1. tungsten containing dissolved antimony at 550 kelvin: ML-DFT (r2SCAN) free energy of grain boundary segregation -1.84 eV
2. copper containing dissolved rhodium at 700 kelvin: ML-DFT (r2SCAN) free energy of grain boundary segregation -0.13 eV
3. palladium containing dissolved hydrogen at 900 kelvin: ML-DFT (r2SCAN) free energy of grain boundary segregation -0.10 eV
4. copper containing dissolved bismuth at 400 kelvin: ML-DFT (r2SCAN) free energy of grain boundary segregation -1.05 eV
5. nickel containing dissolved arsenic at 750 kelvin: ML-DFT (r2SCAN) free energy of grain boundary segregation -0.62 eV
6. Fe in Pt at 500 K: ML-DFT (r2SCAN) free energy of grain boundary segregation 0.07 eV
7. aluminum containing dissolved gold at 850 kelvin: ML-DFT (r2SCAN) free energy of grain boundary segregation -0.43 eV
8. silver containing dissolved fluorine at 550 kelvin: ML-DFT (r2SCAN) free energy of grain boundary segregation -0.62 eV
9. ruthenium containing dissolved indium at 600 kelvin: ML-DFT (r2SCAN) free energy of grain boundary segregation -0.74 eV
10. copper containing dissolved cadmium at 650 kelvin: ML-DFT (r2SCAN) free energy of grain boundary segregation -0.50 eV
11. copper containing dissolved rhodium at 900 kelvin: ML-DFT (r2SCAN) free energy of grain boundary segregation -0.13 eV
12. Te in Cu at 750 K: ML-DFT (r2SCAN) free energy of grain boundary segregation -0.92 eV